Surrogate-model predictions

estimated r2SCAN+rVV10 gives the cubic LaPd3(110)/trigonal CuScS2(11-20) interface (remark: this method failed a lab check: work of separation) a work of separation of 1.81 J/m2. estimated r2SCAN+rVV10 predicts that R-3m B(10-11) on C2/m Y2Si2O7(010) has a work of separation of 2.29 J/m2. estimated r2SCAN+rVV10 gives Cmmm Nb5B6(010) on Pnma CaTiO3(100) (remark: this method failed a lab check: work of separation) a work of separation of 2.71 J/m2. estimated r2SCAN+rVV10 gives Fm-3m ZrN(100) on P213 RhSi(100) a work of separation of 2.65 J/m2. estimated r2SCAN+rVV10 gives Ta-terminated TaN(0001) (ε-TaN structure) with a Nb(110) overlayer (remark: this method has passed no lab check, and failed one on pairs that react) a work of separation of 5.37 J/m2. estimated r2SCAN+rVV10 predicts that the spinel Mg2GeO4(110)/orthorhombic SrHfO3(001) interface has a work of separation of 3.23 J/m2. estimated r2SCAN+rVV10 gives P63/mcm Hf5Ge3(10-10) on Pmc21 AlGaN2(100) [wurtzite (11-20)] (remark: this method failed a lab check: work of separation) a work of separation of 3.21 J/m2. estimated r2SCAN+rVV10 gives I4/mmm In(110) on Pm-3m NiAl(110) a work of separation of 1.88 J/m2. estimated r2SCAN+rVV10 predicts that Cmcm HfSi2(010) on Fm-3m PaAs(100) has a work of separation of 2.16 J/m2. estimated r2SCAN+rVV10 gives the hexagonal Nb2GaC(0001)/monoclinic Pt3Si(110) interface a work of separation of 5.34 J/m2. estimated r2SCAN+rVV10 gives the orthorhombic LaAsTe(101)/rhombohedral Sr2NI(11-20) interface a work of separation of 1.08 J/m2. estimated r2SCAN+rVV10 predicts that the hexagonal Hf(0001)/cubic FeS2(100) interface (remark: this method failed a lab check: work of separation) has a work of separation of 3.34 J/m2. estimated r2SCAN+rVV10 predicts that the cubic CoSi2(111)/tetragonal NiF2(110) interface (remark: this method failed a lab check: work of separation) has a work of separation of 1 J/m2. estimated r2SCAN+rVV10 gives the tetragonal AgGaS2(101)/hexagonal InGaO3(11-20) interface a work of separation of 1.01 J/m2. estimated r2SCAN+rVV10 predicts that P4/mbm Hf3Si2(100) on Fm-3m SrO(100) (remark: this method failed a lab check: work of separation) has a work of separation of 2.01 J/m2. estimated r2SCAN+rVV10 predicts that Pnma HfSi(210) on Pm-3m YZn(100) has a work of separation of 2.51 J/m2. estimated r2SCAN+rVV10 gives Fm-3m LaH2(111) on Cmcm NiB(010) a work of separation of 2.11 J/m2. estimated r2SCAN+rVV10 predicts that the cementite-type Cr3C(010)/rhombohedral Ca2AsI(0001) interface (remark: this method failed a lab check: work of separation) has a work of separation of 0.8 J/m2. estimated r2SCAN+rVV10 gives Pm-3m TmMg(110) on Fm-3m Rh(111) a work of separation of 4.45 J/m2. estimated r2SCAN+rVV10 predicts that the rhombohedral Y2C(10-14)/orthorhombic Cu2SnTe3(010) interface has a work of separation of 2 J/m2. estimated r2SCAN+rVV10 predicts that Pnnm PtGe2(110) on Pm-3m YPd3(100) has a work of separation of 3.2 J/m2. estimated r2SCAN+rVV10 predicts that Pm-3m HfIr3(111) on Fddd RuGa2(010) (remark: this method failed a lab check: work of separation) has a work of separation of 4.08 J/m2. estimated r2SCAN+rVV10 gives the TiO2(112) [I41/amd]/antiperovskite K3OI(110) interface a work of separation of 0.43 J/m2. estimated r2SCAN+rVV10 gives the monoclinic Pd5B2(201)/orthorhombic PbCl2(001) interface (remark: this method failed a lab check: work of separation) a work of separation of 0.85 J/m2. estimated r2SCAN+rVV10 predicts that the hexagonal Ru(10-10)/cubic ZrN(100) interface has a work of separation of 3.52 J/m2. estimated r2SCAN+rVV10 gives the cubic LaPb3(100)/tetragonal ZnSiAs2(100) interface (remark: this method failed a lab check: work of separation) a work of separation of 1.03 J/m2. estimated r2SCAN+rVV10 gives the cubic YZn(111)/cubic PdCu3(100) interface a work of separation of 3.25 J/m2. estimated r2SCAN+rVV10 gives the C15 MgCu2(111)/tetragonal Cu2ZnSiTe4(001) interface (remark: this method failed a lab check: work of separation) a work of separation of 1.34 J/m2. estimated r2SCAN+rVV10 predicts that the delafossite PtCoO2(0001)/hexagonal SrAg5(11-21) interface has a work of separation of 3.57 J/m2. estimated r2SCAN+rVV10 predicts that the tetragonal WB(001)/orthorhombic RuSb2(101) interface (remark: this method failed a lab check: work of separation) has a work of separation of 2.71 J/m2. estimated r2SCAN+rVV10 gives the tetragonal Nb3Si2(100)/hexagonal MgB2(10-10) interface a work of separation of 4.47 J/m2. estimated r2SCAN+rVV10 predicts that P63/mmc Ru(10-10) on P63/mmc VP(10-10) has a work of separation of 4.36 J/m2.